Estimates, from a fitted model

# ML-estimated index of refraction; ML-estimated bandgap [eV]; ML-estimated highest phonon frequency [cm^-1]; ML-estimated thermal conductivity [W/(cm K)]; ML-estimated polycrystalline shear modulus [GPa]
AgBaF$_{3}$ is 1.57 4.4 372 0.0119 17.7
AlRbS$_{2}$ is 1.90 4.6 507 0.0166 10.9
K6Cd3Si3Sb8 is 3.30 1.0 360 0.0105 12.1